Estimated by a model fitted to DFT

When the Be_Si-N_i pair in diamond cubic Si is calculated with surrogate HSE06, the binding energy (positive if they attract) (between neutral defects) is 2.24 eV. We ran ML-estimated HSE06 on substitutional Ga on the C sublattice next to interstitial Cu in 3C-SiC in F-43m (remark: shallow levels aren't counted) and found that its +1/0 level below the conduction band minimum is 1.48 eV. When hafnium on the indium site next to a hydrogen interstitial in CuAu-type InGaAs2 (an ordered alloy) is calculated with surrogate HSE06 (remark: shallow levels aren't counted), the transition level above valence band (+2/0) is 0.48 eV. We ran ML-estimated HSE06 on the C_O-Se_O complex in HfZrO4 in Pc (an ordered alloy) and found that its pair binding energy for a Fermi level at the conduction band's bottom is 0.09 eV. We ran ML-estimated HSE06 on the Te_O-O_i pair in α-quartz SiO2 in P3221 and found that its fixed-charge binding energy for Te_O(+1) + O_i(+1) → Te_O–O_i(+2) is 3.28 eV. When one Zr atom in place of a host Al atom and Sc occupying one Al site side by side in w-AlN is calculated with ML-HSE06, the binding energy of the pair in charge state 0 is 0.35 eV. We ran ML-r2SCAN on mobile interstitial N in the -1 charge state in Sc2O3 in Ia-3 (bixbyite) and found that its migration barrier is 1.66 eV. When N occupying one Ga site as a nearest neighbour of Ge on the Ga sublattice in wurtzite GaN is calculated with estimated HSE06 (remark: shallow levels aren't counted), the +1/0 level relative to the VBM is 2.22 eV.